A fitted model's guesses for materials that may not exist (not simulated directly)

Calculations on Li2CdSnS4 in Pmn21 with ML-r2SCAN+rVV10 and r2SCAN yield a hydrostatic d coefficient magnitude of 0.6 pC/N.
With ML-r2SCAN meta-GGA, we obtain for Li<sub>2</sub>EuGeSe<sub>2</sub>S<sub>2</sub> in C2 a hydrostatic d coefficient magnitude of 1.1 pC/N.
With ML-r2SCAN meta-GGA, we obtain for Cu<sub>2</sub>V<sub>2</sub>Se<sub>3</sub>S in C2 a hydrostatic d coefficient magnitude of 0.8 pC/N.
Calculations on CuGaGeS<sub>4</sub> in I-4 with ML-r2SCAN meta-GGA yield a hydrostatic d coefficient magnitude of 0.0 pC/N.
With ML-r2SCAN meta-GGA, we obtain for Ga2CO in P-4m2 a hydrostatic d coefficient magnitude of 0.1 pC/N.
With ML-r2SCAN+rVV10 and r2SCAN, we obtain for Al3PSe3 in Cm a hydrostatic d coefficient magnitude of 1.9 pC/N.
Calculations on Ba<sub>3</sub>V<sub>2</sub>S<sub>7</sub> in P6<sub>3</sub> with ML-r2SCAN+rVV10 and PBEsol+U yield a hydrostatic d coefficient magnitude of 2.1 pC/N.
Calculations on Li<sub>2</sub>CdSiTe<sub>3</sub>Se in Cm with ML-r2SCAN+rVV10 and r2SCAN yield a hydrostatic d coefficient magnitude of 0.9 pC/N.
With ML-r2SCAN meta-GGA, we obtain for GaSc<sub>2</sub>N<sub>3</sub> in Cm a hydrostatic d coefficient magnitude of 5.2 pC/N.
Calculations on AgPbVO<sub>4</sub> in I-4 with ML-r2SCAN meta-GGA yield a hydrostatic d coefficient magnitude of 0.6 pC/N.
With ML-r2SCAN+U and HSE06, we obtain for Ba<sub>3</sub>CaMn<sub>2</sub>O<sub>8</sub> in P4mm a hydrostatic d coefficient magnitude of 3.8 pC/N.
With ML-r2SCAN meta-GGA, we obtain for LiZnVO4 in I-4, #82 a hydrostatic d coefficient magnitude of 0.1 pC/N.
Calculations on Rb<sub>3</sub>MoO<sub>3</sub>F<sub>3</sub> in R3 with ML-r2SCAN meta-GGA yield a hydrostatic d coefficient magnitude of 3.9 pC/N.
Calculations on Tm<sub>3</sub>TaO<sub>7</sub> in C222<sub>1</sub> with ML-r2SCAN meta-GGA yield a hydrostatic d coefficient magnitude of 0.0 pC/N.
With ML-r2SCAN meta-GGA, we obtain for Ag<sub>2</sub>Ga<sub>2</sub>Te<sub>3</sub>S in C2 a hydrostatic d coefficient magnitude of 0.8 pC/N.
Calculations on AgMn<sub>2</sub>GaTe<sub>4</sub> in I-42m with ML-r2SCAN+rVV10 and PBEsol+U yield a hydrostatic d coefficient magnitude of 0.0 pC/N.